Surrogate-model predictions for known or invented materials (not simulated directly).

We ran ML-r2SCAN+rVV10 with HSE06 band edges on rhodium(111) in contact with zircon-structured yttrium phosphate (100) and found that its φ_Bn is 4.04 eV. We ran ML-r2SCAN+rVV10 with HSE06 band edges on palladium(111) in contact with lithium niobate-structured lithium tantalate (10−10) and found that its φ_Bn is 2.14 eV. When nickel(001) in contact with rhombohedral trifluoride-structured aluminum fluoride (01−12) is calculated with ML-r2SCAN+rVV10 with HSE06 band edges, the φ_Bn is 2.29 eV. When Ir(111) on ZrO2-ended BaZrO3(001) (cubic perovskite structure) is calculated with ML-r2SCAN+rVV10 with HSE06 band edges, the φ_Bn is 2.27 eV. We ran ML-r2SCAN+rVV10 with HSE06 band edges on chromium(110) in contact with valentinite-structured antimony trioxide (100) and found that its φ_Bn is 1.03 eV. When iridium(001) in contact with ilmenite-structured zinc metatitanate (0001) is calculated with ML-r2SCAN+rVV10 with HSE06 band edges, the φ_Bn is 2.30 eV. When cerium(001) in contact with silicon carbide (110) (zinc blende type) is calculated with ML-r2SCAN+rVV10 with HSE06 band edges, the φ_Bn is 0.67 eV. We ran ML-r2SCAN+rVV10 with HSE06 band edges on lead(001) in contact with trigonal boria-structured boron oxide (01−11) and found that its φ_Bn is 2.64 eV. We ran ML-r2SCAN+rVV10 with HSE06 band edges on antimony(0001) in contact with wurtzite-structured aluminum nitride (11−20) and found that its φ_Bn is 3.38 eV. When CuZn(110) in contact with scheelite-structured strontium molybdate (001) is calculated with ML-r2SCAN+rVV10 with HSE06 band edges, the φ_Bn is 0.94 eV. When gold(001) in contact with zircon-structured yttrium phosphate (100) is calculated with ML-r2SCAN+rVV10 with HSE06 band edges, the φ_Bn is 4.18 eV. We ran ML-r2SCAN+rVV10 with HSE06 band edges on Pb(111) on InTaO4(010) (wolframite structure) and found that its φ_Bn is 1.93 eV.